ML-r2SCAN+rVV10 predicts that Be2TeSe in Pna21 has a bulk modulus of 70 GPa.

ML-r2SCAN+rVV10 predicts that glassy C21H29N18Si32 (ρ = 1.477 g/cm³) (remark: a learned potential made the glass) has a formation energy of -0.2 eV/atom.

ML-r2SCAN predicts that LaAlSiBiRhO8 in P-1 has an electronic permittivity by r2SCAN of 4.8.

ML-r2SCAN+rVV10 with HSE06 band edges predicts that V(110) on ZnO(10−10) (wurtzite structure) has an electron barrier of -0.3 eV.

ML-HSE06 gives Pb12Ni2GaMoTe16 in I-42m an estimated band gap of 0.4 eV.

ML-r2SCAN+rVV10 predicts that BaGa2Se2S2 in Cccm has a hole mass of 0.9 m_e.

ML-HSE06 predicts that Ta2HfMgO8 in P-421m has a static dielectric constant of 34.

ML-RPBE predicts that the (11-20) surface of Hf3Ti2Mn5Si6 in R3m has an adsorption energy of H by RPBE of -0.9 eV.

ML-r2SCAN+rVV10 predicts that Ba(110) on a Ti-terminated Ti3AlC2(0001) (312 MAX structure) substrate (remark: this method failed a lab check) has a work of separation of 1.8 J/m².

ML-r2SCAN+rVV10 predicts that MoSi2(001) grown on CdZnTe2(100) [zincblende (110)] (remark: this method failed a lab check) has a work of separation of 0.9 J/m².

ML-r2SCAN+rVV10 with HSE06 band edges predicts that F-43m BeS(100) on Fd-3m Si(100), fit 2 has a valence offset (film less substrate) of -2.0 eV.

ML-r2SCAN gives Ni2MgCaGe2 in P-3m1 an estimated band gap of 0.0 eV.